Machine-learning estimates, not calculations

Within estimated r²SCAN+rVV10, yttrium tetraboride (100) deposited on tungsten diboride (0001) is found to have an ideal work of separation (W_sep) of 3.25 J/m2. lanthanum copper oxyselenide (100) deposited on cubic cadmium selenide (110) was studied in estimated r²SCAN+rVV10, where its ideal work of separation (W_sep) equals 0.56 J/m2. Within estimated r²SCAN+rVV10, R-3m Pt2Te3(0001) on R-3 BaSnF6(11-20) (remark: this method failed a lab check: work of separation) is found to have an ideal work of separation (W_sep) of 0.25 J/m2. Within estimated r²SCAN+rVV10, LaZn (100) deposited on Y5Ge3 (10-10) is found to have an ideal work of separation (W_sep) of 2.17 J/m2. Sr4As2O (001) deposited on beryllium sulfide (100) was studied in estimated r²SCAN+rVV10, where its ideal work of separation (W_sep) equals 1.88 J/m2. Fd-3m Bi2Ru2O7(111) on Fm-3m LaH2(111) was studied in estimated r²SCAN+rVV10, where its ideal work of separation (W_sep) equals 4.1 J/m2. FeCo (110) deposited on erbium (0001) was studied in estimated r²SCAN+rVV10, where its ideal work of separation (W_sep) equals 3.66 J/m2. Ca(001) on CaO(110) (rock salt structure) was studied in estimated r²SCAN+rVV10 (remark: this method failed a lab check: a work of adhesion's change between two substrates), where its separation work equals 1.36 J/m2. Within estimated r²SCAN+rVV10, BaNbO3 (110) deposited on PtSn2 (111) is found to have an ideal work of separation (W_sep) of 0.9 J/m2. LaRu2 (111) deposited on gallium phosphate (0001) was studied in estimated r²SCAN+rVV10 (remark: this method failed a lab check: work of separation), where its ideal work of separation (W_sep) equals 3.26 J/m2. gallium arsenide (100) deposited on sodium pentasulfide (110) was studied in estimated r²SCAN+rVV10, where its ideal work of separation (W_sep) equals 0.68 J/m2. Within estimated r²SCAN+rVV10, I4/mmm TiAl3(001) on P21/m ZrTe3(001) is found to have an ideal work of separation (W_sep) of 1.82 J/m2. aluminum (001)/zirconium monosilicide (210) was studied in estimated r²SCAN+rVV10 (remark: this method has passed no lab check, and failed one on pairs that react), where its separation work equals 2.32 J/m2. Within estimated r²SCAN+rVV10, Pnma Cr3C2(100) on Cmcm VB(001) is found to have an ideal work of separation (W_sep) of 5.55 J/m2. Within estimated r²SCAN+rVV10, iron platinum (101) deposited on Fe3Al2Si4 (021) is found to have an ideal work of separation (W_sep) of 3.79 J/m2. Within estimated r²SCAN+rVV10, Fd-3m YPt2(110) on Fm-3m CaTe(100) (remark: this method failed a lab check: work of separation) is found to have an ideal work of separation (W_sep) of 1.35 J/m2. Within estimated r²SCAN+rVV10, zirconium disilicide (010) deposited on Sr3As4 (110) (remark: this method failed a lab check: work of separation) is found to have an ideal work of separation (W_sep) of 1.73 J/m2. YIr2 (111) deposited on platinum (110) was studied in estimated r²SCAN+rVV10, where its ideal work of separation (W_sep) equals 4.87 J/m2. Within estimated r²SCAN+rVV10, Pnma Sr3GeO(100) on Cmc21 BaZnF4(010) is found to have an ideal work of separation (W_sep) of 0.76 J/m2. Ta3AlC2 (0001) deposited on LaRh2 (111) was studied in estimated r²SCAN+rVV10, where its ideal work of separation (W_sep) equals 3.46 J/m2. Nb3Si (110) deposited on NdZn (110) was studied in estimated r²SCAN+rVV10, where its ideal work of separation (W_sep) equals 2.98 J/m2. Within estimated r²SCAN+rVV10, Zr3Ge (100) deposited on zirconium disilicide (010) is found to have an ideal work of separation (W_sep) of 3.81 J/m2. V3Sb (100) deposited on molybdenum trioxide (100) was studied in estimated r²SCAN+rVV10 (remark: this method failed a lab check: work of separation), where its ideal work of separation (W_sep) equals 2.57 J/m2. Within estimated r²SCAN+rVV10, Pm-3m PrHg(110) on Pm-3m SrHg(110) is found to have an ideal work of separation (W_sep) of 1.63 J/m2. Within estimated r²SCAN+rVV10, nickel monosilicide (111) deposited on thallium (10-11) is found to have an ideal work of separation (W_sep) of 1.78 J/m2. Within estimated r²SCAN+rVV10, cobalt (0001)/Sr-terminated strontium zirconate (010) (remark: this method failed a lab check: a work of adhesion's change between two substrates) is found to have a separation work of 1.22 J/m2. Within estimated r²SCAN+rVV10, LaGa2 (0001) deposited on LaNi2 (111) is found to have an ideal work of separation (W_sep) of 2.29 J/m2. Within estimated r²SCAN+rVV10, SrSn2As2 (0001) deposited on Nb3Pt (111) is found to have an ideal work of separation (W_sep) of 2.51 J/m2. YGa2 (10-11) deposited on MgAu (111) was studied in estimated r²SCAN+rVV10, where its ideal work of separation (W_sep) equals 2.06 J/m2. indium arsenide (110) deposited on copper zinc germanium sulfide (110) was studied in estimated r²SCAN+rVV10, where its ideal work of separation (W_sep) equals 0.79 J/m2. tantalum hemicarbide (0001) deposited on Rb2PtC2 (10-10) was studied in estimated r²SCAN+rVV10 (remark: this method failed a lab check: work of separation), where its ideal work of separation (W_sep) equals 0.56 J/m2. Within estimated r²SCAN+rVV10, PdCoO2 (01-15) deposited on zirconium tritelluride (001) is found to have an ideal work of separation (W_sep) of 1.3 J/m2.